These calculated values have been blurred a little, so none is exact.

Here the binding energy E_b (> 0 is attractive) for Fermi energy at the conduction band edge for Sn on Ga's site next to Te on As's site in zinc-blende GaAs (F-43m) is given by approximate HSE06 as about -0.07 eV.
What does approximate r2SCAN give for the binding energy E_b (> 0 is attractive) for (As_Si-N_O)^× formed from As_Si^• + N_O′ of a defect pair of As on the Si site and N on the O site in α-quartz silicon(IV) oxide? 2.56 eV.
For reference, the approximate HSE06 binding energy E_b (> 0 is attractive) for Fermi energy at the conduction band edge for Nb on W's site next to a vacancy of Se in 2H-WSe2 (P63/mmc) is about 0.0 eV.
If you need the binding energy E_b (> 0 is attractive) for (La_Hf-Mg_Hf)^• formed from La_Hf^× + Mg_Hf^• for La on Hf's site next to Mg on Hf's site in HfO2 (Pca21) (remark: the host may rearrange around La_Hf–Mg_Hf(+1); the host may rearrange around Mg_Hf(+1)), approximate r2SCAN gives about 1.26 eV.
Based on approximate r2SCAN, the binding energy E_b (> 0 is attractive) for (Cl_O-Zn_Al)^•• formed from Cl_O^• + Zn_Al^• for Cl on O's site next to Zn on Al's site in α-Al2O3 (R-3c) is estimated at 0.26 eV.
The approximate HSE06 number for the binding energy E_b (> 0 is attractive) for (Zr_Ga-O_i)^• formed from Zr_Ga^• + O_i^× of a defect pair of Zr on the Ga site and an O self-interstitial in beta-gallia is 0.5 eV.
The entry for B on Ga's site next to Mg on Ga's site in zinc-blende GaAs (F-43m) records the approximate HSE06 binding energy E_b (> 0 is attractive) for Fermi energy at mid-gap as about 0.1 eV.
Using approximate HSE06, we find that the binding energy E_b (> 0 is attractive) for Fermi energy at mid-gap for a defect pair of a F self-interstitial and H in an interstitial position in cubic calcium difluoride is about 1.2 eV.
Applied to a defect pair of C on the Si site and P on the Si site in beta-trisilicon tetranitride, approximate HSE06 gives the binding energy E_b (> 0 is attractive) for (C_Si-P_Si)^• formed from C_Si^× + P_Si^• as about 0.38 eV.
The approximate HSE06 value of the binding energy E_b (> 0 is attractive) for (W_Hf-Y_Zr)^• formed from W_Hf^•• + Y_Zr′ for W on Hf's site next to Y on Zr's site in HfZrO4 (Pc, an ordered alloy) is 0.16 eV.
